Values estimated by a neural network for known or invented materials (not first-principles results)

Calculations on Al2Sc2Zn (space group P4/mbm, tetragonal) with ML-r²SCAN yield an energy of formation of -0.42 eV/atom.

Calculations on CaO8TeV2 (space group C2/m, monoclinic) with ML-r²SCAN yield an energy of formation of -2.32 eV/atom.

Calculations on RuSe2 (space group P21/m, monoclinic) with ML-r2SCAN+rVV10 yield an energy of formation of -0.42 eV/atom.

With ML-r²SCAN, we obtain for BCaNi3Pd (space group P6/mmm, hexagonal) an energy of formation of -0.36 eV/atom.

Calculations on HfGe3Ni2 (space group Cmcm) with ML-r²SCAN yield an energy of formation of -0.39 eV/atom.

With ML-r²SCAN, we obtain for Ba2CuAu4Ga3 (space group P-4m2) an energy of formation of -0.54 eV/atom.

With ML-r2SCAN+rVV10, we obtain for Sc9Tl2InS18 (space group P-3) an energy of formation of -1.73 eV/atom.

With ML-r2SCANh, we obtain for C19H14BrNO5 (space group P21, monoclinic) an energy of formation of -0.21 eV/atom.